## melt-quenched amorphous B2O3-Nb2O5-TiO2-Lu2O3 (molar ratio 61.8:10.9:18.2:9.1)
ML-r2SCAN+rVV10 results
remark: a learned potential made the glass
mass per unit volume: 3.4 g/cm3

## melt-quenched amorphous ZnO-SiO2 (molar ratio 66:34)
ML-r2SCAN+rVV10 results
remark: a learned potential made the glass
mass per unit volume: 4.2 g/cm3

## melt-quenched amorphous Ta2O5-Sc2O3 (molar ratio 94:6)
ML-r2SCAN+rVV10 results
remark: a learned potential made the glass
mass per unit volume: 7.4 g/cm3

## melt-quenched amorphous As32Si30Se29Sn9
ML-r2SCAN+rVV10 results
remark: a learned potential made the glass
mass per unit volume: 4.1 g/cm3